Estimates for ideal, clean interfaces

Formula	Method	Remark	W_sep [J/m2]
P4/mmm Sr2Nb5O9(001)/P4/mmm BaNb7O9(001)	ML-estimated r²SCAN+rVV10	-	2.56
Ti(0001) on FeB-structured ZrSi(210)	ML-estimated r²SCAN+rVV10	this method has passed no lab check, and failed one on pairs that react	3.78
P6/mmm YSi2(10-10) on Im-3m Na(100)	ML-estimated r²SCAN+rVV10	-	0.97
Ibam V6Si5(110) on Pnma PdGe(011)	ML-estimated r²SCAN+rVV10	-	2.6
P2_1/c Pd7Se2(001)/Fm-3m RbBr(100)	ML-estimated r²SCAN+rVV10	this method failed a lab check: work of separation	0.42
P6/mmm HfB2(0001)/Fm-3m ZrB12(100)	ML-estimated r²SCAN+rVV10	-	5.44
Pnma SrRuO3(100)/Cmce BaSiN2(010)	ML-estimated r²SCAN+rVV10	this method failed a lab check: work of separation	1.02
Fm-3m Pd(100)/I-42d AgAlS2(103)	ML-estimated r²SCAN+rVV10	this method failed a lab check: work of separation	2.23